# Output of a DFT surrogate for known or invented materials (not calculations)

AlSb (111)B grown on InGaZnO4 (11-20); ML-r2SCAN+rVV10 with HSE06 band edges; conduction-band edge of the film above that of the substrate: 1.24 eV
Bi2Se3O10 (100) grown on BaSnO3 (110), lattice match 4; ML-r2SCAN+rVV10 with HSE06 band edges; conduction-band edge of the film above that of the substrate: 1.96 eV
Ca2AsI (0001) grown on K2O (111); ML-r2SCAN+rVV10 with HSE06 band edges; conduction-band edge of the film above that of the substrate: -2.31 eV
F-43m AlAs(110) on Fm-3m Li2Te(111); ML-r2SCAN+rVV10 with HSE06 band edges; conduction-band edge of the film above that of the substrate: -1.02 eV
Na2HgO2 (110) grown on AlAs (110); ML-r2SCAN+rVV10 with HSE06 band edges; conduction-band edge of the film above that of the substrate: -1.26 eV
BaF2 (111) grown on SrS (100); ML-r2SCAN+rVV10 with HSE06 band edges; conduction-band edge of the film above that of the substrate: 1.03 eV
FeP2 (010) grown on trigonal GeO2 (01-11), lattice match 2; ML-r2SCAN+rVV10 with HSE06 band edges; conduction-band edge of the film above that of the substrate: -1.03 eV
Ba2OTe (001) grown on TiS2 (0001); ML-r2SCAN+rVV10 with HSE06 band edges; conduction-band edge of the film above that of the substrate: 2.11 eV
Ga2Te5 (121) grown on ErAuSn (100); ML-r2SCAN+rVV10 with HSE06 band edges (remark: 4f levels left out); conduction-band edge of the film above that of the substrate: 0.39 eV
KLaO2 (10-14) grown on ZrSiO4 (100); ML-r2SCAN+rVV10 with HSE06 band edges; conduction-band edge of the film above that of the substrate: 0.14 eV
R-3m KBiS2(10-14) on P4/nmm BaHI(001); ML-r2SCAN+rVV10 with HSE06 band edges; conduction-band edge of the film above that of the substrate: -1.31 eV
KNiF3 (100) grown on RbI (100); ML-r2SCAN+rVV10 with HSE06 band edges; conduction-band edge of the film above that of the substrate: -0.27 eV